Estimates, from a fitted model

# ML-estimated coefficient of thermal conductivity [W/(m K)]; ML-estimated volume per atom [Å³]; ML-estimated formation enthalpy [eV per atom]; ML-estimated maximum zone-centre phonon frequency [cm⁻¹]; ML-estimated θ_D [kelvins]
NiPt0.02P0.98 = 16 12.58 -0.49 428 449
S2 Y1 = 2.9 20.4 -2.00 418 349
Ag2 Cs2 Se4 Sn1 [P2/c, #13] = 0.37 31.8 -0.78 240 139
SrAu₂I₇.₂Br₀.₈ [I422, #97] = 0.37 38.6 -0.58 193 104
Ni₃NbS₃.₉₂Se₀.₀₈ = 4.8 16.80 -0.73 414 309
C1 Eu2 = 3.1 26.8 -0.24 326 181
Zn₀.₇₅Mg₀.₂₅Se = 5.0 23.5 -1.01 297 268
Ba3 Li2 S4 = 1.4 26.0 -2.08 369 278
Cr1 S3 Si1 = 2.8 19.18 -0.86 636 337
Cd2 Ga2 S5 = 2.1 22.1 -0.82 431 248
Bi1 Mg1 O1 = 11 18.66 -1.57 485 220
Bi₀.₂₁Sb₁.₇₉Te₃ [R-3m, #166] = 1.2 32.1 -0.13 161 165
Er1 Ge1 Rb1 S4 = 1.2 25.9 -1.47 422 216
Ag4SiSe4 = 0.24 23.1 -0.28 407 146
Zr₀.₉Y₀.₁O₁.₉₂₆ [Fm-3m, #225] = 2.9 11.56 -3.79 736 551
Zr3Sb4Pd3 = 3.0 20.1 -0.85 242 280
CuCr0.7Sn1.3S4 = 1.2 19.44 -0.61 379 290
Be2 S3 Zn1 = 14 16.04 -1.14 591 514
Zn₀.₉Mg₀.₁Se = 5.3 23.0 -0.92 290 271
B3 Gd1 O10 Sr4 = 1.5 13.62 -3.25 1269 408
Ce1 Co12 Fe4 = 22 12.47 -0.10 323 377
Ca2 Cu5 Gd6 O16 = 2.8 12.26 -2.71 636 409
Rb1 Se1 = 0.8 39.7 -1.09 221 150
Co1 O1 Sb1 = 6.3 14.13 -0.91 487 411
B2 Ba3 O6 = 2.3 15.79 -3.08 1218 228
Li4 Pb1 S3 = 1.9 18.44 -1.19 395 303
Ce2 Cl13 Cs3 Cu2 = 0.67 30.1 -2.10 319 155
O14 P5 Pr1 = 2.3 13.14 -2.66 1303 427
Cu₀.₉₂Mn₀.₀₈BiSeO [P4/nmm, #129] = 0.9 17.53 -0.75 411 238
BeGd1.95Cr0.05O4 [Pnma] = 3.2 12.97 -3.55 912 422
Ca1 Mg6 Sb6 Sr2 = 3.0 29.5 -0.82 252 272
Cu3NbS3.71Se0.29 = 3.2 20.4 -0.70 434 289